Calculated results with some random noise added

Task: estimate the approximate HSE06 result for the Ge–Ti complex (GeSi–TiSi) in beta-Si3N4 (No. 176).
Answer: ε(-1/0) − Ev 3.38 eV